Provenance: each value below was estimated by a machine-learned model emulating the named method, and none was calculated or measured. Some random noise has been added.

For an interstitial S atom at the buried interface of WB2-covered Si(111) (remark: an idealized interface), the ML-r2SCAN bulk-to-interface transfer energy (dopant energy at the best interface site minus that in the semiconductor) is about -3.1 eV.
Checked the ML-r2SCAN segregation energy (negative when the best interface site is more stable than a site inside the semiconductor) for an interstitial Ta atom at the plane of contact between HfN (rock salt) and Si(110) (remark: an idealized interface) and got -2.2 eV.
ML-HSE06 defect-pair binding energy for one Ti atom adsorbed on the sheet paired with a single Fe adatom at nearest-neighbour distance in monolayer MoSe2 (remark: all defects neutral): 3.1 eV.
According to ML-r2SCAN, the interfacial segregation energy for the W_i defect where amorphous Hf0.9Si0.1O1.45N0.36 meets SiGe(001) (remark: an idealized interface; a learned potential made the glass) equals -3.1 eV.
